Estimates for ideal, clean interfaces

{"compound": "Pbcn FeAl3Si2(100) on I4/m Ti5Te4(110)", "method": "ML-estimated r²SCAN+rVV10", "work of separation W_sep [J/m²]": 0.93}
{"compound": "defect chalcopyrite ZnIn₂Se₄ (001) deposited on chalcopyrite MgGeAs₂ (100)", "method": "ML-estimated r²SCAN+rVV10", "work of separation W_sep [J/m²]": 1.62}
{"compound": "C15 ZrW₂ (100) deposited on cubic CoSi₂ (111)", "method": "ML-estimated r²SCAN+rVV10", "work of separation W_sep [J/m²]": 4.25}
{"compound": "fcc Pd (100) deposited on cubic GaAs (110)", "method": "ML-estimated r²SCAN+rVV10", "remark": "this method failed a lab check: work of separation", "work of separation W_sep [J/m²]": 2.86}
{"compound": "Pmmn Cu3Ge(001) on I4/mcm Ta2Si(112)", "method": "ML-estimated r²SCAN+rVV10", "work of separation W_sep [J/m²]": 3.96}
{"compound": "Fm-3m LuN(100) on I23 Bi12GeO20(100)", "method": "ML-estimated r²SCAN+rVV10", "work of separation W_sep [J/m²]": 1.25}
{"compound": "L12 ThRh₃ (111) deposited on hexagonal Ti (0001)", "method": "ML-estimated r²SCAN+rVV10", "work of separation W_sep [J/m²]": 5.02}
{"compound": "trigonal Te (10-10) deposited on tetragonal AgAlS₂ (101)", "method": "ML-estimated r²SCAN+rVV10", "work of separation W_sep [J/m²]": 0.45}
{"compound": "Fm-3m Au(111) on I-42m Cu2CdSnS4(103)", "method": "ML-estimated r²SCAN+rVV10", "remark": "this method failed a lab check: work of separation", "work of separation W_sep [J/m²]": 0.89}
{"compound": "hexagonal Ru₇B₃ (10-10) deposited on cubic Fe (110)", "method": "ML-estimated r²SCAN+rVV10", "work of separation W_sep [J/m²]": 4.74}
{"compound": "tetragonal NbAs (101) deposited on rhombohedral Y₆WO₁₂ (11-20)", "method": "ML-estimated r²SCAN+rVV10", "remark": "this method failed a lab check: work of separation", "work of separation W_sep [J/m²]": 1.3}
{"compound": "cubic TiRu (100) deposited on monoclinic Sr₂Ru₃O₁₀ (10-1)", "method": "ML-estimated r²SCAN+rVV10", "work of separation W_sep [J/m²]": 6.76}
{"compound": "delafossite PtCoO₂ (0001) deposited on orthorhombic Sr₂Ge (010)", "method": "ML-estimated r²SCAN+rVV10", "remark": "this method failed a lab check: work of separation", "work of separation W_sep [J/m²]": 3.82}
{"compound": "orthorhombic LaGaO₃ (110) deposited on rhombohedral La₄Ti₃O₁₂ (0001)", "method": "ML-estimated r²SCAN+rVV10", "work of separation W_sep [J/m²]": 1.49}
{"compound": "hexagonal Nb₂GaC (0001) deposited on orthorhombic Ag₂BaSnS₄ (010)", "method": "ML-estimated r²SCAN+rVV10", "remark": "this method failed a lab check: work of separation", "work of separation W_sep [J/m²]": 2.94}
{"compound": "Ti (0001) on SiO₂ (100) (rutile type)", "method": "ML-estimated r²SCAN+rVV10", "remark": "this method failed a lab check: a work of adhesion's change between two substrates", "work of separation W_sep [J/m²]": 2.23}
{"compound": "P6/mmm AlB2(10-11) on Pm-3m CsBr(110)", "method": "ML-estimated r²SCAN+rVV10", "remark": "this method failed a lab check: work of separation", "work of separation W_sep [J/m²]": 0.37}
{"compound": "tetragonal TiAlN₂ (110) [rock salt (100)] deposited on rhombohedral SrCN₂ (01-12)", "method": "ML-estimated r²SCAN+rVV10", "remark": "this method failed a lab check: work of separation", "work of separation W_sep [J/m²]": 1.03}
{"compound": "orthorhombic NiGe (011) deposited on orthorhombic Ni₃B (001)", "method": "ML-estimated r²SCAN+rVV10", "work of separation W_sep [J/m²]": 4.3}
{"compound": "P-31m Ta2N(0001) on Pm-3m TbMg(100)", "method": "ML-estimated r²SCAN+rVV10", "work of separation W_sep [J/m²]": 3.67}
{"compound": "Re (0001) on B-terminated CuAl2-structured Mo₂B (001)", "method": "ML-estimated r²SCAN+rVV10", "remark": "this method has passed no lab check, and failed one on pairs that react", "work of separation W_sep [J/m²]": 5.42}
{"compound": "Mo(110) on TiSi(001) (FeB structure)", "method": "ML-estimated r²SCAN+rVV10", "remark": "this method has passed no lab check, and failed one on pairs that react", "work of separation W_sep [J/m²]": 3.87}
{"compound": "Fd-3m Si(100) on Pm-3m KTaO3(100)", "method": "ML-estimated r²SCAN+rVV10", "work of separation W_sep [J/m²]": 1.55}
{"compound": "hexagonal Pd₂Ge (10-10) deposited on C15 YRh₂ (110)", "method": "ML-estimated r²SCAN+rVV10", "work of separation W_sep [J/m²]": 3.31}